A fitted model's guesses for possibly hypothetical materials:

ML-r2SCAN+U and HSE06 run on CaCrF7Mg in P21/c finished: optical dielectric constant = 2.13
ML-DFT (r2SCAN) run on O5SbV in P4/n finished: optical dielectric constant = 4.58
ML-DFT (r2SCAN) run on AlCa2LaLiNaS6 in Cmc21 finished: optical dielectric constant = 4.63
ML-DFT (r2SCAN) run on HfW2O8 in C2/c finished: optical dielectric constant = 4.29
ML-DFT (r2SCAN) run on Ca3NaS3Si in Pban finished: clamped-ion permittivity ε∞ computed with the r2SCAN functional = 5.51
ML-hybrid DFT (HSE06) run on CaPd4O8 in Cm finished: optical dielectric constant = 7.68
ML-r2SCAN+U and PBEsol+U run on EuHfO3 in R3c finished: optical dielectric constant = 5.70
ML-r2SCAN0 run on Ca3Lu4O9 in R32 finished: optical dielectric constant = 3.32
ML-hybrid DFT (HSE06) run on Au3Co5F30Mo2 in C2/c finished: optical dielectric constant = 2.81
ML-DFT (r2SCAN) run on BaS8Sn7 in R3 finished: clamped-ion permittivity ε∞ computed with the r2SCAN functional = 9.1
ML-DFT (r2SCAN) run on Al7GaGd8O24 in P-1 finished: optical dielectric constant = 4.14
ML-HSE06, on the structure from r2SCAN+rVV10 run on silver aluminum ditelluride in I-42d finished: electronic contribution to the relative permittivity at the HSE06 level = 7.27
ML-hybrid DFT (HSE06) run on Br23CdCs7Ni7 in P213 finished: optical dielectric constant = 3.57
ML-r2SCAN and r2SCAN+rVV10 run on Ag2ZnSiS4 in Pmn21 finished: optical dielectric constant = 5.76
ML-DFT (r2SCAN) run on Li2O5Sn2 in Pbcn finished: clamped-ion permittivity ε∞ computed with the r2SCAN functional = 3.52
ML-hybrid DFT (HSE06) run on Al2Fe2LaO12Tl3 in C2/m finished: optical dielectric constant = 5.24
ML-r2SCANh run on BaSrNb3TlO10 in P21 finished: optical dielectric constant = 4.86
ML-hybrid DFT (HSE06) run on FrRh5S8 in C2/m finished: optical dielectric constant = 11.9
ML-HSEsol run on Mg3CdSe4 in Immm finished: optical dielectric constant = 6.51
ML-DFT (r2SCAN) run on strontium zincate in Pnma finished: clamped-ion permittivity ε∞ computed with the r2SCAN functional = 3.84
ML-hybrid DFT (HSE06) run on Sb2Si in Pbam finished: optical dielectric constant = 12.8
ML-hybrid DFT (HSE06) run on TiH8C15O8 in P21/c finished: optical dielectric constant = 3.18
ML-r2SCAN+U and HSE06 run on BaCaMnO4 in I4mm finished: optical dielectric constant = 5.26
ML-hybrid DFT (HSE06) run on Ba4Mn3O10 in Cmce finished: optical dielectric constant = 4.68